Machine-learning estimates (not first-principles results).

- amorphous Si0.51Sr0.27Ta0.12Al0.1O1.74: an ML model of a learned potential mass density (ρ) 3.7 g/cc
- AgNbO3/LaGa0.5In0.5O3 heterostructure, pseudomorphic on KTa0.75Nb0.25O3(001): an ML model of a dielectric-dependent hybrid+SOC (remark: this method failed a lab check) valence-band edge of AgNbO3 above that of LaGa0.5In0.5O3 0.9 eV
- Ag2 Ge1 S3 in Imm2, point defect Ge(Ag), in the growth that favours it most: ML-r2SCAN with HSE06 band edges (remark: further charges may be stable) defect formation energy E^f for a mid-gap Fermi level 1.0 eV
- orthorhombic SrCuO2(1 1 0), from the bulk band edges: ML-r2SCAN+U ionization potential (IP) 3.3 eV